crystal; space group; case; method; remark; result
triclinic intermetallic La3NiBa; No. 2; -; ML-r2SCAN; -; free-carrier plasma frequency 1.8 eV
Cu3TaS4(110) (P-43m)/TiSe2(0001) (P-3m1) junction; -; -; ML-r2SCAN+rVV10; this method failed a lab check; separation work 0.5 J m⁻²
monoclinic Sc2(SeO3)(SeO4)(TaO3); No. 14; -; ML-r2SCAN+rVV10; -; B_0 74 GPa
orthorhombic SiZrN; No. 31; (110) surface; ML-r2SCAN; -; E_surf 1.4 J m⁻²
Ti7MoN8; Cmmm; -; ML-r2SCAN+rVV10; -; G-modulus 196 GPa
amorphous nickel-silicon-phosphorus (41 at.% Ni, 33 at.% Si and 26 at.% P); -; -; ML-r2SCAN; "a learned potential made the glass; the modulus is about 15% above a fully relaxed glass's"; elastic modulus 124 GPa
tetragonal ScRuSbO6; No. 102; -; ML-r2SCAN; -; effective mass of electrons 7 mₑ
orthorhombic TmAgSe2 (thulium silver selenide); No. 19; Zr_{Tm} defect; ML-DD-RSH-CAM; "further charges may be stable; 4f levels left out"; donor level (1+/0) above E_v 1.4 eV
amorphous W/Ta-doped SnO2 (10 cation % W and 10 cation % Ta); -; -; ML-r2SCAN+rVV10; a learned potential made the glass; density 6.7 g/cm³
orthorhombic CsIn7Ga22P30 (cesium indium gallium phosphide); No. 36; -; ML-r2SCAN; -; static dielectric constant κ 13
tetragonal CsCu4Te3 (cesium copper telluride); No. 123; -; ML-r2SCAN; -; predicted band gap E_g 0.0 eV
orthorhombic intermetallic Fe23Al6; No. 47; -; ML-r2SCAN; -; ΔH_f -0.1 eV atom⁻¹